Rough figures, taken from calculations and perturbed at random

Hf0.5Zr0.5O2 in hafnia's polar orthorhombic form, with Hf and Zr in alternate (001) planes, Ta replacing a Hf atom paired with an Y_Hf substitution; approximate HSE06; neutral binding energy: 4.21 eV
monoclinic HfO2, Lu on Hf's site next to Sc on Hf's site; approximate HSE06; binding energy of the pair in charge state -2: -0.18 eV